Predictions of a model fitted to DFT (not simulated directly)

Calculations on Ba3Zn3(TeO6)(AsO4)2 in P321 with ML-r²SCAN yield a B/G of 2.52.
With ML-r²SCAN, we obtain for NaLuCr2O8 in I-4m2 a m_e*[001] of 1.14 m_0.